Estimates, from a fitted model

# ML-estimated refractive index; ML-estimated melting point [kelvin]
Cd₃Si₂O₇ (P2₁/c, No. 14) 1.82 1615
CaH₄Pb₂(BrO₂)₂ 1.97 789
Na₂BH₄IO₄ 1.60 746
ZnH₄NF₃ 1.46 578